Machine-learning estimates for possibly hypothetical materials.

According to ML-DFT (r2SCAN), Ti4TaPd3 [Pmmm] has an estimated E_gap of 0.00 eV.
According to ML-DFT (r2SCAN), Ca2Sr3Ge3 (021) [Cmcm] has a work function φ of 2.47 eV.
At the ML-r2SCAN+U and HSE06 level, ZnSeO5 [C2/c] shows a static relative permittivity of 6.8.
According to ML-hybrid DFT (HSE06), HfEr2S5 [Pnma] (remark: 4f levels left out) has an estimated E_gap of 2.05 eV.
According to ML-BEEF-vdW, on RPBE's structures, the (001) surface of Pt2Fe3Ga3 [Immm] has a BEEF-vdW nitrogen adsorption energy E_ads of 0.53 eV.
At the ML-DFT (PBEsol) level, Ge2TeS [Fm-3m] shows a B0 of 67 GPa.
At the ML-r2SCAN+rVV10 with HSE06 band edges level, the Mo(100)/single-layer MoS2 junction (remark: this method failed a lab check) shows a φBn of 0.79 eV.
According to ML-DFT (r2SCAN), Ga4Rh2NiY (10-14) [R-3m] has a specific surface energy of 1.30 J/m2.
According to ML-HSE06+SOC, the In0.375Ga0.625As0.75P0.25/In0.375Al0.375Ga0.25P interface grown on Si0.5Ge0.5(001) (remark: this method failed a lab check) has a barrier height for holes going from In0.375Ga0.625As0.75P0.25 to In0.375Al0.375Ga0.25P of 0.73 eV.
At the ML-r2SCAN+rVV10 with HSE06 band edges level, Gd2Sn2O7(110) [Fd-3m]/Bi2Al4O9(100) [Pbam] (remark: 4f levels left out) shows a barrier height for holes going from Gd2Sn2O7 to Bi2Al4O9 of -0.78 eV.
At the ML-DFT (r2SCAN) level, Hf3P2 [Pnma] (remark: without LO-TO splitting) shows a highest phonon wavenumber at q = 0 (without LO–TO splitting) of 356 cm⁻¹.
According to ML-DFT (r2SCAN), PdNiAl6La2 [Cmm2] has an estimated E_gap of 0.00 eV.
According to ML-DFT (r2SCAN), BiTlKF6 [P2_1/c] has a shear modulus G of 16.8 GPa.
According to ML-DFT (r2SCAN), TiMg3S6 [R3] has a B0 of 74 GPa.
According to ML-DD-RSH-CAM, substitutional niobium on the indium site in PaInPb2S6 [P2_1/c] (remark: further charges may be stable) has a (0/−1) thermodynamic transition level above the valence band edge of 1.80 eV.
At the ML-DFT (r2SCAN) level, amorphous Fe80B15Ta5 (remark: a learned potential made the glass) shows a formation energy of 0.07 eV/atom.
At the ML-hybrid DFT (HSE06) level, As vacancy in InAl3As4 [P-43m] (remark: further charges may be stable) shows a (0/−1) thermodynamic transition level above the valence band edge of 1.31 eV.
According to ML-r2SCAN+rVV10, the (110) surface of Fe7Al [I4/mmm] has a work function φ of 4.43 eV.
According to ML-DFT (r2SCAN), LiSm6Ni2Sb4Rh2 [Pmmm] has a ρ(300 K) of 76 μΩ·cm.
According to ML-DFT (r2SCAN), CuRb3Ge4 (021) [Pmmn] has a valence band maximum below the vacuum level of 2.23 eV.
At the ML-DFT (r2SCAN) level, Sn3CoNb6 [Amm2] shows a heat of formation of -0.16 eV/atom.
According to ML-r2SCAN+rVV10, amorphous Si67La20B13 oxynitride with 12% N (remark: a learned potential made the glass) has a formation energy of -2.83 eV/atom.
At the ML-DFT (r2SCAN) level, Zr2NiO5 [Cmcm] (remark: without LO-TO splitting) shows a highest phonon wavenumber at q = 0 (without LO–TO splitting) of 735 cm⁻¹.
According to ML-DFT (r2SCAN), Mo3AlMgNaO12 [P-1] has a mean κ_lat at room temperature with no phonon–isotope scattering (r2SCAN phonon BTE) of 1.30 W/(m·K).
At the ML-hybrid DFT (HSE06) level, Sr6Te5S [C2/m] shows an estimated E_gap of 2.43 eV.
At the ML-DFT (r2SCAN) level, the (110) surface of AgSe2 [Pnnm] shows a *OOH adsorption energy ΔE from r2SCAN of 4.46 eV.
According to ML-DFT (r2SCAN), Mg4Ge3C5 [R-3] (temp. 300 K) has an isotopically pure lattice thermal conductivity of 5.8 W/(m·K).
According to an ML model of a learned potential, amorphous Ge14Si16As15Se17S38 has a density of 2.91 g/cm3.
At the ML-r2SCAN with HSE06 band edges level, substitutional iron on the zirconium site in Zr3N4 [I-43d] (remark: further charges may be stable) shows a (+1/0) thermodynamic transition level above the valence band edge of 0.19 eV.
According to ML-hybrid DFT (HSE06), LaTl2Br5 [Pnma] has an estimated E_gap of 3.99 eV.
At the ML-r2SCAN+rVV10 level, a Rh(100) [Fm-3m]/TiGe2(010) [Fddd] stack, lattice match 4 (remark: this method failed a lab check) shows an ideal work of separation of 4.54 J/m2.
According to ML-r2SCAN+rVV10, Fm-3m Pt(111) on R3c BiAlO3(11-20) (remark: this method failed a lab check) has an ideal work of separation of 1.71 J/m2.